## Hf0.9Tb0.1O1.95/InAs gate stack
ML-r2SCAN with hybrid band edges results
remark: a learned potential made the glass; this method failed a lab check; 4f levels left out
electron barrier: 3.40 eV

## In0.8Ga0.2O1.5/1L-MoS2 gate stack
ML-r2SCAN with hybrid band edges results
remark: a learned potential made the glass; this method failed a lab check
electron barrier: -0.75 eV

## amorphous Sn0.9Sc0.1O1.95 on Si
ML-r2SCAN with hybrid band edges results
remark: a learned potential made the glass; this method failed a lab check
electron barrier: -1.24 eV

## Y0.9Mg0.1O1.45/Ge gate stack
ML-r2SCAN with hybrid band edges results
remark: a learned potential made the glass; this method failed a lab check
electron barrier: 2.49 eV

## La0.9Al0.1O1.5/Ga2AsP gate stack
ML-r2SCAN with hybrid band edges results
remark: a learned potential made the glass; this method failed a lab check
electron barrier: 1.63 eV

## Ga0.5Zr0.5O1.07N0.46/InP gate stack
ML-r2SCAN with hybrid band edges results
remark: a learned potential made the glass; this method failed a lab check
electron barrier: 1.57 eV

## amorphous Ta2O5 on InAs
ML-r2SCAN with hybrid band edges results
remark: a learned potential made the glass; this method failed a lab check
electron barrier: 2.59 eV

## amorphous Hf0.8Si0.2O2 on 4H-SiC
ML-r2SCAN with hybrid band edges results
remark: a learned potential made the glass; this method failed a lab check
electron barrier: 1.24 eV

## ZrO1.45N0.36/1L-MoS2 gate stack
ML-r2SCAN with hybrid band edges results
remark: a learned potential made the glass; this method failed a lab check
electron barrier: 1.61 eV

## Si0.7Y0.3O1.35N0.34/GaN gate stack
ML-r2SCAN with hybrid band edges results
remark: a learned potential made the glass; this method failed a lab check
electron barrier: 2.83 eV

## TiHfO4/GaN gate stack
ML-r2SCAN with hybrid band edges results
remark: a learned potential made the glass; this method failed a lab check
electron barrier: 1.01 eV

## Lu0.6Hf0.4O1.24N0.31/GaN gate stack
ML-r2SCAN with hybrid band edges results
remark: a learned potential made the glass; this method failed a lab check
electron barrier: 1.30 eV